Rough figures, taken from calculations and perturbed at random

approximate HSE06 run on HfZrO4 (Pc), substitutional Sr on the Hf sublattice paired with Ti replacing a Hf atom, an ordered alloy finished: binding energy (positive if they attract) (Sr_Hf(-2) + Ti_Hf(-2) → Sr_Hf–Ti_Hf(-4)) = -0.36 eV
approximate HSE06 run on 4H-SiC, pair made of a vanadium-for-Si substitution and a C-on-Si antisite defect finished: E_bind (C_Si^{0} + vanadium_Si^{+} ⇌ (C_Si–vanadium_Si)^{+}, isolated defects minus complex) = 0.08 eV
approximate HSE06 run on wurtzite AlN (P63mc), complex of a calcium atom occupying an aluminum site and zirconium replacing an aluminum atom finished: pair binding energy at total charge +2 = 0.03 eV
approximate HSE06 run on monoclinic ZrO2, single O interstitial paired with the Nb-on-Zr substitution at nearest-neighbour distance finished: binding energy when E_F lies at the host's own trapped hole's level = -0.8 eV
approximate HSE06 run on silicon, Na at an interstitial site next to Au occupying one Si site finished: charge-neutral pair binding energy = 1.27 eV
approximate HSE06 run on corundum (Al2O3), complex of a vacant Al site and a vacancy on the O site (remark: v_Al can rearrange into a lower defect) finished: fixed-charge binding energy for v_Al(-3) + v_O(+2) → v_Al–v_O(-1) = 3.05 eV
approximate HSE06 run on InGaZnO4 (P2/m), nearest-neighbour configuration of the Zn_Ga substitutional defect and the Hf-on-In substitution, an ordered alloy finished: binding energy in the neutral charge state = 2.39 eV
approximate HSE06 run on wurtzite ZnO, Mg replacing a Zn atom next to the Zn vacancy finished: charge-neutral pair binding energy = 0.05 eV